Estimated by a model fitted to DFT

crystal & functional & remark & W$_{sep}$ [J m⁻²] \\
\hline
β-Ag$_2$MoO$_4$(110) on orthorhombic ThSe$_2$(100) & surrogate r2SCAN+rVV10 & - & 1.55 \\
Pm-3m LuMg(100) on Fm-3m BaF2(111) & surrogate r2SCAN+rVV10 & this method failed a lab check: work of separation & 1.13 \\
hexagonal NiSb(0001) on tetragonal Sr$_4$As$_2$O(110) & surrogate r2SCAN+rVV10 & this method failed a lab check: work of separation & 1.6 \\
cubic Ir(110) on trigonal MgCl$_2$(0001) & surrogate r2SCAN+rVV10 & this method failed a lab check: work of separation & 0.36 \\